Surrogate-model predictions

MgO (100) [Fm3̄m] with a Li (110) [Im3̄m] overlayer by ML-estimated r2SCAN+rVV10 (remark: this method failed a lab check: work of separation) -> work of interfacial separation 0.8 J/m^2